Estimates, from a fitted model

# ML-estimated thermal conductivity [W/(m K)]
Fe<sub>3</sub>As<sub>0.3</sub>C<sub>0.7</sub> is 6.5
F4 Na1 Tm1 is 4.01
Pb3 S7 Ti2 is 0.74
Cl5 Hg2 Rb1 (No. 140) is 0.398
Nb2 Ni1 S6 is 7.2
La2SnSe5 is 0.91
Cr1 F1 O1 (No. 59) is 9.1
La<sub>1.2</sub>Sr<sub>2.7</sub>Ta<sub>0.06</sub>Ru<sub>0.94</sub>O<sub>7.31</sub> is 1.57
Ca2 Mg2 Mn1 Sb4 is 1.99
Ag1 Cr1 Te2 is 0.64
LiSe is 1.60
Bi2 Ni1 O4 is 2.00
H5 Ta1 is 18.7
Cd1 Na1 Sb1 is 1.12
Co1 Nb1 Te5 is 9.6
La6 P17 Rh6 is 3.46
Zn<sub>0.97</sub>Be<sub>0.03</sub>Se is 8.7
Cd8 Ge1 Sn3 is 22.6
Ga1 Si1 Te3 is 1.06
InSnP3 is 2.70
neodymium pyrogermanate (Nd<sub>2</sub>Ge<sub>2</sub>O<sub>7</sub>) (No. 76) is 1.93
As1 K5 is 28.8
Dy1 K1 Mo2 O6 is 7.2
Al2 Li2 Sb3 is 3.30